Neural-network predictions for known or invented materials (not simulated directly):

With ML-r2SCAN+rVV10, we obtain for RhTeO (C2/m) a vibrational free energy (298 K) of 3 meV/atom.